Estimates, from a fitted model

For each compound: ML-estimated highest phonon frequency [meV]; ML-estimated Youngs modulus [GPa]; ML-estimated formation enthalpy per atom [eV/atom]
IrSi2Ti2 | 60, 290, -0.92
Y2InCoO6 (P21/c) | 81, 200, -2.78
Br9Ce2Rb3 | 22, 21, -2.17
Co5SbGa2 | 37, 180, -0.21
Ba3Ge2Te6 | 27, 32, -1.16
LiInVHO5 | 210, 90, -2.06
La9Cr3WO19F13 | 120, 100, -3.41
TiMg2PdO6 | 88, 230, -2.43
NaMoNO | 94, 270, -1.33
Dy4Ti3Si7O26 | 130, 190, -3.38
Nd2Zr3O9 | 95, 220, -3.83
Rb3Dy3BiI15 | 19, 15, -1.38
TbNbS4 | 52, 78, -1.57
Ti3Ni3BN7 | 130, 270, -0.92
Mn0.96Li0.04Te (P6_3/mmc) | 25, 52, -0.56
Mn0.75Fe0.25CO3 | 180, 110, -1.74
SbH7O6 | 400, 45, -1.13
AsC6 | 200, 140, 0.34
Na4ZnBr6 | 27, 21, -1.68
Cs2Ge2Rh | 43, 29, -0.37
Rb3BiCl6 | 31, 18, -1.74